Estimates for ideal, clean interfaces

film of trinickel silicide (100) on nickel germanide (001)
functional: estimated r²SCAN+rVV10
work of interfacial separation: 3.9 J m⁻²

F-43m InSb(100) on Pnnm OsSb2(101)
functional: estimated r²SCAN+rVV10
work of interfacial separation: 1.5 J m⁻²

film of copper aluminum ditelluride (110) on titanium cobalt antimonide (110)
functional: estimated r²SCAN+rVV10
work of interfacial separation: 2 J m⁻²

P4/mmm K2PdCl4(001) on P2/c ScNbO4(010)
functional: estimated r²SCAN+rVV10
work of interfacial separation: 0.2 J m⁻²

film of TaIr₃(100) on lead selenide (100)
functional: estimated r²SCAN+rVV10
remark: this method failed a lab check: work of separation
work of interfacial separation: 2.4 J m⁻²

P63/mmc Ti3AlC2(0001) on I4/mmm NbGa3(112)
functional: estimated r²SCAN+rVV10
work of interfacial separation: 3.9 J m⁻²

film of zirconium(10-10) on Nb₅Se₄(100)
functional: estimated r²SCAN+rVV10
work of interfacial separation: 2 J m⁻²

ditantalum silicide (101)/rhenium(0001) interface
functional: estimated r²SCAN+rVV10
remark: this method has passed no lab check, and failed one on pairs that react
work of separation (WoS): 4.9 J m⁻²

film of platinum silicide (100) on LiC(011)
functional: estimated r²SCAN+rVV10
remark: this method failed a lab check: work of separation
work of interfacial separation: 1.7 J m⁻²

film of uranium trioxide (110) on yttrium orthoaluminate (100)
functional: estimated r²SCAN+rVV10
work of interfacial separation: 1.4 J m⁻²

film of Ag₂BaS₂(0001) on Li₂CeP₂(0001)
functional: estimated r²SCAN+rVV10
work of interfacial separation: 1.4 J m⁻²

C54-type titanium disilicide (010)/palladium(111) interface
functional: estimated r²SCAN+rVV10
remark: this method has passed no lab check, and failed one on pairs that react
work of separation (WoS): 4.2 J m⁻²

film of nickel monoaluminide (110) on niobium arsenide (101)
functional: estimated r²SCAN+rVV10
work of interfacial separation: 2.6 J m⁻²

vanadium carbide (001)/rhodium(001) interface
functional: estimated r²SCAN+rVV10
remark: this method has passed no lab check, and failed one on pairs that react
work of separation (WoS): 3.8 J m⁻²

film of strontium bromide (100) on strontium germanate (11-1)
functional: estimated r²SCAN+rVV10
work of interfacial separation: 1 J m⁻²

strontium hafnate (001)/Al₃Sc(111) interface
functional: estimated r²SCAN+rVV10
remark: this method failed a lab check: a work of adhesion's change between two substrates
work of separation (WoS): 1.3 J m⁻²